Estimates only: a machine-learned model predicted what each named method would give, and no value below is a calculation or measurement. Some random noise has been added.

[ML-r²SCAN+rVV10] The work of separation after relaxation for a film of Pd(001) on PtCoO₂(011̄2) with B at 0.89 monolayer coverage at the interface (remark: this method has passed no lab check, and failed one on pairs that react) is 2.26 J/m^2.
Next is a film of Bi(0001) on W-terminated W₂B(001) with 1.29 ML of O at the interface (remark: this method has passed no lab check, and failed one on pairs that react), where ML-r²SCAN+rVV10 puts the relaxed separation work (lower of the values for leaving the impurity on the film or on the substrate) at 0.8 J/m^2.
ML-r²SCAN predicts the minimum segregation energy (interface minus semiconductor interior, at the most favourable site) for an interface between Zn (hcp) and Ge(001) containing a single In atom replacing Ge (remark: an idealized interface) to be -0.7 eV.
For reference, the ML-r²SCAN dopant segregation energy (best interface site relative to the semiconductor interior, negative if the interface is preferred) for Zn on the Si sublattice at the plane of contact between W and SiGe(001) (remark: an idealized interface) is -0.81 eV.
For Li₂O(111) coated with Pt(111), with 9.5e14 atoms/cm² of H at the boundary (remark: not checked against measurements), the ML-r²SCAN separation energy per unit area (after relaxation, impurity kept on the side that minimizes the energy) is 0.9 J/m^2.
